Cs2Se2O7 (P21, no. 4), W(Cs), in the growth that favours it most by ML-r2SCAN with HSE06 band edges (remark: further charges may be stable) => defect formation enthalpy with the Fermi energy at midgap 4.52 eV
NaGaSb2 (P42/mnm), interstitial Sb, in the growth that favours it most by ML-r2SCAN+rVV10 with HSE06 band edges (remark: further charges may be stable) => defect formation enthalpy with the Fermi energy at midgap 1.69 eV
SrY2O4 (Fd-3m, no. 227), Mg(Y), in the growth that favours it most by ML-r2SCAN with HSE06 band edges (remark: further charges may be stable) => defect formation enthalpy with the Fermi energy at midgap 0.79 eV
SrCu2(AsO4)2 (P21/c, no. 14), V(O), in the growth that favours it most by ML-r2SCAN with HSE06 band edges (remark: further charges may be stable) => defect formation enthalpy with the Fermi energy at midgap 0.88 eV